Task: estimate the ML-r²SCAN result for KNaCd3O4 (potassium sodium cadmium oxide) (#63).
Answer: effective mass (holes) 2.1 m_e

Task: estimate the ML-r2SCAN+rVV10 result for Zr14Ge46Sb14Se26 glass (at.%) (remark: a learned potential made the glass).
Answer: energy of formation from the elements -0.3 eV per atom

Q: What does an ML model of the study of a defect (r2SCAN+rVV10, against HSE06's band edges) give for C on the N site in La2TiVN5 (lanthanum titanium vanadium nitride) (#36) (remark: further charges may be stable)?
A: The defect formation energy E_f (EF at midgap, most favorable chemical potentials) is 1.8 eV.

Q: What does ML-r2SCAN with HSE06 band edges give for the FeB4/AlGaN2(0001) contact (remark: this method failed a lab check)?
A: The Schottky barrier height for electrons is 1.7 eV.

Q: What does ML-r²SCAN give for TaAs (tantalum arsenide) (#109)?
A: The heat of formation is -0.6 eV per atom.

Q: What does ML-r²SCAN give for Ca4Zr3Ti2Pb15O29 (#1)?
A: The εs is 27.

Task: estimate the ML-r2SCAN+rVV10 result for Ba3Sc3Fe3AsO12 (#62).
Answer: heat of formation -2.7 eV per atom

Q: What does ML-HSE06 give for (SiO2)0.667(MgO)0.275(La2O3)0.058 glass (remark: a learned potential made the glass)?
A: The estimated electronic band gap taking tail states into account is 5.6 eV.

Q: What does ML-r²SCAN give for amorphous Sb93Ta7 oxide (remark: a learned potential made the glass)?
A: The DC dielectric constant is 16.

Task: estimate the ML-r²SCAN result for the (10-1) surface of SrGaNbO5 (C2/c).
Answer: VBM depth below vacuum 6.4 eV

Task: estimate the ML-r²SCAN result for the Sr-La-Al compound Sr5La5Al2 (#162).
Answer: heat of formation 0.0 eV per atom

Q: What does ML-r²SCAN give for the Zr-Ni-Al compound Zr5Ni3Al (#193)?
A: The average linear thermal expansivity at T = 300 K is 10 ppm/K.